{"compound": "ZnRb₂Se₂", "space_group": "Ibam, no. 72", "method": "ML-r2SCAN+rVV10", "B0 [GPa]": 24}
{"compound": "ZrPdBi₂O₆", "space_group": "C2, no. 5", "method": "ML-hybrid DFT (HSE06)", "estimated VBM–CBM gap [eV]": 2.5}
{"compound": "Cu₃KTe₂(113̄) surface", "space_group": "C2/m, no. 12", "method": "ML-r2SCAN+rVV10", "IP [eV]": 4.0}
{"compound": "LiMg32Zn16Pd7", "space_group": "Immm", "method": "ML-DFT (r2SCAN)", "bare plasma frequency ωpl [eV]": 4.5}
{"compound": "ML antimonene/lead(110) interface", "method": "ML-r2SCAN+rVV10 with HSE06 band edges", "remark": "this method failed a lab check", "n-SBH [eV]": 0.6}
{"compound": "Hf₂CuO₅", "space_group": "P2₁, no. 4", "method": "ML-DFT (r2SCAN)", "clamped-ion dielectric permittivity ε(∞)": 5.0}
{"compound": "Pb₄Ca₂SrS₇(201̄) surface", "space_group": "C2/m, no. 12", "method": "ML-r2SCAN+rVV10", "γ_surf [J m-2]": 0.5}
{"compound": "GaAgSeS", "space_group": "I2₁2₁2₁, no. 24", "method": "ML-DFT (r2SCAN)", "mh [m0]": 0.9}
{"compound": "SnBiAcO₆", "space_group": "P3̄1c, no. 163", "system": "Pb_{Bi} center", "method": "ML-DD-RSH-CAM", "remark": "further charges may be stable", "ε(0/-) − Ev [eV]": 2.3}
{"compound": "TaAg₃Se₄", "space_group": "P4̄3m, no. 215", "method": "ML-DFT (r2SCAN)", "formation energy from the elements [eV atom⁻¹]": -0.5}
{"compound": "bismuth scandate/K₀.₅Na₀.₅TaO₃, strained to BaHf₀.₂₅Ti₀.₇₅O₃ (001)", "method": "an ML model of a dielectric-dependent hybrid with spin–orbit coupling", "remark": "this method failed a lab check", "CBM of the second layer relative to the first layer [eV]": -0.4}
{"compound": "PdP3", "space_group": "Im-3", "method": "ML-DFT (r2SCAN)", "plasma energy ħω_p (r2SCAN) [eV]": 2.8}
{"compound": "BeCu₂SiSe₄(102) surface", "space_group": "I4̄2m, no. 121", "system": "from the bulk band edges", "method": "ML-hybrid DFT (HSE06)", "IP [eV]": 5.6}
{"compound": "MnCr2O4", "space_group": "Fd-3m", "system": "neutral O vacancy, O-rich", "method": "ML-DFT (r2SCAN)", "formation energy [eV]": 5.7}
{"compound": "Ga₂CaAs₂", "space_group": "R3̄m, no. 166", "system": "S_{As} center, in the growth environment that most promotes this defect", "method": "ML-r2SCAN with HSE06 band edges", "remark": "further charges may be stable", "energy of defect formation with the Fermi level at the gap centre [eV]": 2.1}
{"compound": "amorphous B49Si22Sr19Zr10 oxide", "method": "ML-r2SCAN with HSE06's shift", "remark": "a learned potential made the glass; this method failed a lab check", "estimated Tauc-plot optical bandgap [eV]": 6.1}